# Estimates from a network trained on simulations for materials that may not exist

Task: estimate the ML-r²SCAN result for a-HfSiO4 with a crystalline Ti3ZrN4 metal gate (remark: a learned potential made the glass).
Answer: unrelaxed W_sep 1.14 J m-2

Q: What does ML-r²SCAN give for tetragonal magnesium iridium boride MgIr4B4 (space group P4_2/n)?
A: The compression modulus is 232 GPa.

Q: What does ML-r²SCAN give for a (10-10)-oriented surface of hexagonal HfRhSc intermetallic (space group P6_3mc)?
A: The electron work function is 3.32 eV.

Task: estimate the ML-r²SCAN+rVV10 result for ZrSI (space group Pmmn).
Answer: compression modulus 30.9 GPa

Task: estimate the ML-r²SCAN+rVV10 result for the interface between Os(0001) and KTaO3(110) (remark: this method failed a lab check).
Answer: ideal work of separation 1.17 J m-2

Q: What does ML-r²SCAN give for tetragonal ordered Ba1.8Sr1.2PbO5 (space group I4mm)?
A: The r2SCAN-calculated ε_inf is 4.24.

Task: estimate the ML-r²SCAN result for monoclinic Ge2CdSe2Br2 (space group C2).
Answer: predicted energy band gap 1.79 eV

Task: estimate the ML-r²SCAN+rVV10 result for the interface between Rh(001) and ZnWO4(010) (remark: this method failed a lab check).
Answer: ideal work of separation 1.24 J m-2

Q: What does ML-r²SCAN give for tetragonal Ta2S2O11 (space group P-4) (remark: without LO-TO splitting)?
A: The maximum zone-center phonon frequency (no LO-TO splitting) is 1259 1/cm.

Task: estimate the ML-r²SCAN+rVV10 with HSE06 band edges result for a Te-site vacancy in monoclinic silver cadmium gallium telluride AgCdGaTe3 (space group Cm) (remark: further charges may be stable).
Answer: acceptor ionization energy (-/0) 0.56 eV

Q: What does ML-r²SCAN+rVV10 with HSE06 band edges give for SrGa4(112) (I4/mmm) on Te2SO7(110) (Pmn2_1) (remark: this method failed a lab check)?
A: The n-type barrier height is 1.91 eV.

Q: What does ML-r²SCAN+rVV10 give for Hf2VTe2 (space group I4/mmm)?
A: The elastic shear modulus is 34.3 GPa.

Q: What does ML-r²SCAN+rVV10 give for monoclinic titanium tin selenide TiSnSe4 (space group C2/m)?
A: The predicted energy band gap is 0.00 eV.

Task: estimate the ML-r²SCAN result for a-Al2O3 with a crystalline V3WN4 metal gate (remark: a learned potential made the glass; this method failed a lab check).
Answer: effective gate work function φ_m,eff 3.74 eV

Task: estimate the ML-r²SCAN result for monoclinic Sr6CuC2N7(100) (space group P2_1/c).
Answer: specific surface energy 0.72 J m-2

Task: estimate the ML-r²SCAN result for LaNi2SnAs (space group P4/nmm).
Answer: compression modulus 114 GPa